Neither calculated nor measured, every value below is a machine-learned model's estimate of what the named method would find. Some random noise has been added.

For the sodium interstitial bound to a complex of one vacancy and two Be on adjoining lattice sites in diamond-cubic germanium, the surrogate HSE06 neutral-interstitial binding energy is 2.70 eV.
With the surrogate HSE06 functional, the total cluster binding energy for a vacancy whose nearest neighbours include one S and one Ga in diamond cubic Si (Fd-3m) (remark: all defects neutral) works out to 4.1 eV.
Next is the Bi-Na pair (Bi<sub>Ge</sub>–Na<sub>i</sub>) in diamond-cubic germanium, where surrogate HSE06 puts the pair binding energy for neutral pair from neutral constituents (positive if bound) at about 0.4 eV.
If surrogate HSE06 is used for a vacancy decorated with three C and one B on adjacent substitutional sites in Si (remark: all defects neutral), the resulting total cluster binding energy is 2.6 eV.
With the surrogate HSE06 functional, the binding energy (positive if they attract) (between neutral defects) for zirconium incorporated on the germanium sublattice adjacent to the germanium vacancy (Zr_Ge–V_Ge) in zinc-blende SiGe (alloy in an ordered configuration) works out to 2.85 eV.
For the Ti–Al complex (TiSi–AlSi) in elemental silicon, the surrogate HSE06 E$_{bind}$ (neutral pair from neutral constituents, positive = bound) is 0.1 eV.
For an interstitial gold atom trapped by the dopant-decorated vacancy In2V in diamond cubic Si (Fd-3m) (remark: all defects neutral), we find the surrogate HSE06 stepwise interstitial binding energy to be 4.3 eV.
The value we adopt for the surrogate HSE06 Eb (neutral defects, energy released on pairing) of As incorporated on the Ge sublattice next to W incorporated on the Ge sublattice in zinc-blende Si0.5Ge0.5 (#216, alloy in an ordered configuration) is 0.9 eV.
The surrogate HSE06 number for the cluster binding energy (isolated neutral vacancy and dopants minus the neutral cluster) of the BeSbV cluster in Si is 3.22 eV.
In the case of Sc on Ge's site next to interstitial S in zinc-blende SiGe (F-43m, an ordered alloy), the pair binding energy (energy released on pairing) for neutral defects from surrogate HSE06 is 2.1 eV.
The surrogate HSE06 value of the neutral-interstitial binding energy for a cluster of four Zn substituted next to a vacancy in diamond-cubic Ge (Fd-3m, no. 227) after capturing copper at an interstitial site is 2.08 eV.
System: germanium containing an extra oxygen atom between lattice sites attached to a cluster of one Se substituted next to a vacancy; functional: surrogate HSE06; interstitial detachment energy (cost of moving the added interstitial far from the cluster, all species neutral): 1.7 eV.
For reference, the surrogate HSE06 stepwise interstitial binding energy for the defect in diamond cubic Si (Fd-3m) made by adding an extra ruthenium atom between lattice sites to the dopant-decorated vacancy C3V (remark: all defects neutral) is 2.40 eV.
The short answer is that the surrogate HSE06 overall binding energy for the dopant-decorated vacancy In2C2V in α-germanium (remark: all defects neutral) is 2.0 eV.
Question: For the Sn4V cluster in Si with one molybdenum atom in an interstitial position attached, what is the trapping energy (energy released when the neutral cluster binds one more neutral interstitial) in surrogate HSE06? Answer: about 1.60 eV.
